- I4̄2d AgGaSe₂(110)/Pnma LaGaO₃(001) stack: ML-r2SCAN+rVV10 (remark: this method failed a lab check) work of separation (WoS) 1.1 J/m2
- glassy hafnium barium lanthanum titanium oxide (Ba/(Hf+Ba+La+Ti) = 0.26, La/(Hf+Ba+La+Ti) = 0.14, Ti/(Hf+Ba+La+Ti) = 0.07): ML-r2SCAN+rVV10 (remark: a learned potential made the glass) gravimetric density 7.2 g cm⁻³
- Cd₂Si₃Ag₄Se₆S₄ in No. 42, vacancy on the Ag sublattice: ML-hybrid DFT (HSE06) (remark: further charges may be stable) trap level Et − Ev (0/−1) 0.1 eV
- amorphous Zr88Lu12 oxide: ML-r2SCAN+rVV10 (remark: a learned potential made the glass) E-modulus 138 GPa
- BaYPo2F in P4/mmm: ML-hybrid DFT (HSE06) ε∞ 7.2
- TaGe₄WN₉(0001) slab in No. 166: ML-DFT (r2SCAN) ionization energy 6.7 eV
- Pd in No. 225, hafnium dissolved at low concentration: ML-DFT (r2SCAN) solution energy relative to the elemental solute -3.8 eV
- interface of Si₀.₁₈₇₅Ge₀.₆₈₇₅Sn₀.₁₂₅ with InGaAs (43.75% In), coherently strained to (110)-oriented GaAs: ML-HSE06 + SOC (remark: this method failed a lab check) valence band offset of Si₀.₁₈₇₅Ge₀.₆₈₇₅Sn₀.₁₂₅ with respect to In₀.₄₃₇₅Ga₀.₅₆₂₅As 0.5 eV